Machine-learning estimates, not calculations

## m-HfO2, N_i-Cr_i associate
surrogate HSE06 hybrid DFT results
remark: shallow levels aren't counted
(5+/6+) transition level above the valence band: 0.54 eV

## α-quartz SiO2 (space group P3221), Ge on Si's site next to interstitial N
ML-predicted HSE06 hybrid DFT results
remark: shallow levels aren't counted
(0/+) donor level above the valence band: 2.61 eV

## β-Ga2O3 (space group C2/m, No. 12), Ga_i-Va_O associate
estimated HSE06 hybrid DFT results
remark: shallow levels aren't counted
(-/+) transition level above the valence band: 4.18 eV

## 4H-CSi, Mg_Si-F_C associate
surrogate HSE06 hybrid DFT results
remark: shallow levels aren't counted
(-/0) acceptor level above the valence band: 1.88 eV

## alpha-Al2O3 (space group R-3c, No. 167), Cl_i-La_Al associate
ML-predicted HSE06 hybrid DFT results
remark: shallow levels aren't counted
(0/+) donor level above the valence band: 3.31 eV

## monoclinic O2Zr, S_O-Al_Zr associate
ML-HSE06 hybrid DFT results
remark: shallow levels aren't counted
(5+/7+) transition level above the valence band: 0.59 eV

## diamond cubic Si (space group Fd-3m, No. 227), Ga_Si-Al_Si associate
ML-HSE06 hybrid DFT results
remark: shallow levels aren't counted
(-/0) acceptor level above the valence band: 0.41 eV

## c-In2O3, Cu_In-Ca_In associate
surrogate HSE06 hybrid DFT results
remark: shallow levels aren't counted
(-/0) acceptor level above the valence band: 1.08 eV